Y3PO3 (space group C2/m) was studied in ML-r2SCAN meta-GGA, where its dimensionless Fröhlich hole–phonon coupling constant equals 1.91.
Within ML-r2SCAN meta-GGA, the bismuth oxide BiO2 (space group Pna21) is found to have a dimensionless Fröhlich hole–phonon coupling constant of 4.0.
Within ML-r2SCAN+rVV10 and r2SCAN, Mg3Bi2Se6 (space group P4/mmm) is found to have a dimensionless Fröhlich hole–phonon coupling constant of 1.33.
Within ML-r2SCAN+rVV10 and r2SCAN, the sodium magnesium chloride NaMgCl3 (space group P63/mmc) is found to have a dimensionless Fröhlich hole–phonon coupling constant of 7.6.
Within ML-r2SCAN meta-GGA, Ba3Ca3HfSiO10 (space group P4/mmm) is found to have a dimensionless Fröhlich hole–phonon coupling constant of 5.6.
Within ML-r2SCAN meta-GGA, the potassium zinc rhodium fluoride KZnRhF6 (space group P-31c) is found to have a dimensionless Fröhlich hole–phonon coupling constant of 18.6.
Sc6SeO12 (space group R-3) was studied in ML-r2SCAN meta-GGA, where its dimensionless Fröhlich hole–phonon coupling constant equals 5.1.
ordered Hg0.25Cd0.75S (space group P-43m) was studied in ML-r2SCAN meta-GGA, where its dimensionless Fröhlich hole–phonon coupling constant equals 1.38.
TlAsTeO5 (space group P-1) was studied in ML-r2SCAN meta-GGA, where its dimensionless Fröhlich hole–phonon coupling constant equals 6.1.
PbFCl-type BaHCl was studied in ML-r2SCAN meta-GGA, where its dimensionless Fröhlich hole–phonon coupling constant equals 4.6.
Within ML-r2SCAN+rVV10 and r2SCAN, the barium platinum tungsten sulfide BaPtWS8 (space group P-1) is found to have a dimensionless Fröhlich hole–phonon coupling constant of 1.80.
Within ML-r2SCAN meta-GGA, the yttrium terbium nitride YTbN2 (space group Pma2) is found to have a dimensionless Fröhlich hole–phonon coupling constant of 1.10.
Within ML-r2SCAN+rVV10 and r2SCAN, SbPoCl (space group P63mc) is found to have a dimensionless Fröhlich hole–phonon coupling constant of 0.92.
ZnMo2O7 (space group Iba2) was studied in ML-r2SCAN meta-GGA, where its dimensionless Fröhlich hole–phonon coupling constant equals 6.0.
Within ML-r2SCAN meta-GGA, the copper indium molybdenum oxide CuInMo2O8 (space group C2/c) is found to have a dimensionless Fröhlich hole–phonon coupling constant of 1.64.
Within ML-r2SCAN+rVV10 and r2SCAN, Ba2CaCr3Te12Mo3 (space group C2) is found to have a dimensionless Fröhlich hole–phonon coupling constant of 0.94.